Predictions of a model fitted to DFT for possibly hypothetical materials (not calculations).

1. Al₅Au₃Lu₂ [Cmc2₁]: ML-r2SCAN enthalpy of formation -0.7 eV per atom